Output of a DFT surrogate for materials that may not exist:

formula; space group; case; method; remark; result
cesium rubidium terbium fluoride Cs2RbTbF6; #11; -; ML-DFT-r2SCAN; -; static dielectric constant κ 8
titanium germanide Ti3Ge4; #63; -; ML-DFT-r2SCAN; -; intraband plasma frequency 2.5 eV
TaSi2/β-Ga2O3(-201) interface; -; -; ML-DFT-r2SCAN; -; specific interfacial energy 0.2 J m-2
cobalt osmium silicide CoOs3Si4; #146; -; ML-DFT-HSE06; -; estimated Eg 0.2 eV
Al3La deposited on amorphous Al2O3, with 2 interfacial O atoms per nm²; -; -; ML-DFT-r2SCAN; "a learned potential made the glass; this method failed a lab check"; WF_eff 3.5 eV
(100)-oriented Al6 As1 B1 Mg3 Sb12 Sn3 surface; #82; from the bulk band edges; ML-DFT-HSE06; -; VBM depth below vacuum 5.0 eV
yttrium indium sulfide Y3InS6; #18; point defect F_S; an ML model of the study of a defect (r2SCAN, against HSE06's band edges); further charges may be stable; defect formation enthalpy at mid-gap EF under the growth conditions most favourable to the defect 0.3 eV
NdSb(100)/hexagonal MoS2(0001); -; -; ML-r2SCAN+rVV10 with HSE06 band edges; "this method failed a lab check; 4f levels left out"; Ec − EF at the interface 0.3 eV
Ga4 Se4 Te1 Zn3; #164; -; ML-r2SCAN+D4; -; shear modulus G 19 GPa
In0.3125Al0.25Ga0.4375As/InP heterostructure (substrate: GaAs(001)); -; -; ML-HSE06+SOC; this method failed a lab check; valence-band edge of the first layer above that of the second layer 0.3 eV
Tl3Al on amorphous Al2O3; -; -; ML-DFT-r2SCAN; "a learned potential made the glass; this method failed a lab check"; WF_eff 3.7 eV
Ca0.5Ba0.5TiO3/Pb0.5Ba0.5HfO3 heterostructure (substrate: LSAT(001)); -; -; an ML model of a dielectric-dependent hybrid+SOC; this method failed a lab check; valence-band edge of the first layer above that of the second layer -0.5 eV